ML-DFT-r2SCAN predicts that NaHTeO3 (P-1) has a hole mass of 2.92 m0.

ML-DFT-r2SCAN gives Na2V2In2GeRuO10 (P1) a hole mass of 6.1 m0.

ML-r2SCAN+rVV10 predicts that FrBiCdBr6 (P312) has a hole mass of 9.4 m0.

ML-DFT-r2SCAN predicts that KBF4 (P-3c1) has a hole mass of 18.3 m0.

ML-HSE06 with spin-orbit coupling where it matters, averaged at 300 K, over all directions gives KHoS2 (R-3m) a direction-averaged hole mass from HSE06 of 0.81 m0.

ML-r2SCAN+rVV10 predicts that KNa2YCl6 (Fm-3m) has a hole mass of 3.8 m0.

ML-DFT-r2SCAN gives MgCaP4N8 (P-31m) a hole mass of 1.73 m0.

ML-DFT-r2SCAN gives Gd2ScMoClO7 (P-1) a hole mass of 3.6 m0.

ML-r2SCAN+rVV10 gives C12H12KO12Tb (C2221) a hole mass of 3.5 m0.

ML-r2SCAN+rVV10 gives Cs2Na2CeCd4I16 (P21/c) a hole mass of 3.02 m0.

ML-r2SCAN+rVV10 gives CdHg2Ge2TeS7 (P422) a hole mass of 1.62 m0.

ML-r2SCAN+rVV10 gives KTlI2 (R-3m) a hole mass of 1.33 m0.